Estimates for ideal, clean interfaces

Crystal, Functional, Remark, Result
TiN(100)/TmMg(100) stack, ML-r2SCAN+rVV10, -, ideal work of separation (W_sep) 2.06 J/m2
ZrB₂(11-20)/PbSb₂O₆(10-12) stack, ML-r2SCAN+rVV10, this method failed a lab check: work of separation, ideal work of separation (W_sep) 3.48 J/m2
Cu₃VSe₄(100)/WO₃(001) stack, ML-r2SCAN+rVV10, -, ideal work of separation (W_sep) 0.44 J/m2
TiB(210) (FeB structure)–Be(0001) interface, ML-r2SCAN+rVV10, "this method has passed no lab check, and failed one on pairs that react", separation work 3.58 J/m2
R-3m Ti5Al2C3(0001) on P63/mmc Zr(0001), ML-r2SCAN+rVV10, -, ideal work of separation (W_sep) 3.73 J/m2
Ni₃Sn₄(001)/FeRh(100) stack, ML-r2SCAN+rVV10, -, ideal work of separation (W_sep) 3.27 J/m2
Hf₂Si(001)/ZrN(100) stack, ML-r2SCAN+rVV10, -, ideal work of separation (W_sep) 3.28 J/m2
PaAs(100)/Ba₂Nb₅O₉(001) stack, ML-r2SCAN+rVV10, -, ideal work of separation (W_sep) 1.82 J/m2
Y₅Ge₃(10-10)/KCl(110) stack, ML-r2SCAN+rVV10, this method failed a lab check: work of separation, ideal work of separation (W_sep) 0.73 J/m2
LaRh(111)/NaTmS₂(10-14) stack, ML-r2SCAN+rVV10, this method failed a lab check: work of separation, ideal work of separation (W_sep) 1.22 J/m2
P63/m Nb3Se4(10-10) on P42/nmc HfO2(100), ML-r2SCAN+rVV10, this method failed a lab check: work of separation, ideal work of separation (W_sep) 1.61 J/m2
Nb₃Pt(110)/Ba₂ZrS₄(001) stack, ML-r2SCAN+rVV10, this method failed a lab check: work of separation, ideal work of separation (W_sep) 1.6 J/m2